{"compound": "Ir (001) on top of AlF3 (01−12) (rhombohedral trifluoride structure)", "method": "ML-r²SCAN+rVV10 with HSE06 band edges", "electron barrier [eV]": 2.75}
{"compound": "glassy (Al0.46Sc0.29La0.25)2O3", "method": "ML-r²SCAN", "remark": "a learned potential made the glass", "static dielectric constant": 16.1}